# Output of a DFT surrogate for real and hypothetical materials (not calculations)

RaGdCuS$_{3}$ (space group No. 63); ML-r2SCAN; mean lattice thermal conductivity with one isotope of each element at 300 K by the Boltzmann equation in r2SCAN 2.28 W/(m K)
CaAg2Co (space group Cmcm); ML-r2SCAN; plasma frequency 3.16 eV
Sr2Cu3HgAs4 (space group P-4m2); ML-r2SCAN; shear modulus 30.3 GPa
interface of KTaO$_{3}$ with LaScO$_{3}$ on YSc$_{0.25}$In$_{0.75}$O$_{3}$(001); an ML model of a dielectric-dependent hybrid with spin–orbit coupling (remark: this method failed a lab check); electron barrier from the first layer into the second 2.53 eV
Be$_{8}$Nb$_{2}$MoRu(01$\bar{1}$8) (space group No. 166); ML-r2SCAN; surface energy 2.87 J/m2
amorphous SiO2/HfO2 with an oxide layer of Gd; ML-r2SCAN (remark: a learned potential made the glass; this method failed a lab check; the HfO2 is largely crystalline); threshold shift -0.446 V
SrLu$_{2}$RhO$_{6}$(010) (space group No. 14), from the bulk band edges; ML-HSE06; ionization energy 5.24 eV
Ir$_{3}$AuBi$_{8}$ (space group No. 148); ML-r2SCAN; bulk modulus 94 GPa
interface of In$_{0.125}$Ga$_{0.875}$As$_{0.0625}$Sb$_{0.9375}$ with In$_{0.5}$Ga$_{0.5}$As$_{0.8125}$P$_{0.1875}$ on InP(001); ML-HSE06 with spin–orbit coupling (remark: this method failed a lab check); hole barrier from the first layer into the second 0.89 eV
Sr$_{6}$Sn$_{7}$S$_{20}$ (space group No. 15); ML-r²SCAN+rVV10; shear modulus 20.5 GPa
Cs4Mg3GeI12 (space group R-3m), (0001) surface; ML-r²SCAN+rVV10; surface energy 0.17 J/m2
LiSrAgSiS4 (space group I-4), (100) surface; ML-r2SCAN; ionization energy 5.82 eV
Sr$_{4}$SnGa (space group No. 12); ML-r2SCAN; plasma frequency 2.03 eV
TeO$_{2}$-ZrO$_{2}$ glass (molar ratio 67:33); ML-r²SCAN+rVV10 (remark: a learned potential made the glass); Young's modulus 55 GPa
SiO$_{2}$-SrO-MgO-HfO$_{2}$ glass (molar ratio 32:25:24:19); ML-r²SCAN+rVV10 (remark: a learned potential made the glass); density 4.60 g/cm³
Ca(111) on MgTiO3(0001) (ilmenite structure); ML-r²SCAN+rVV10 (remark: this method failed a lab check); work of separation 2.05 J/m²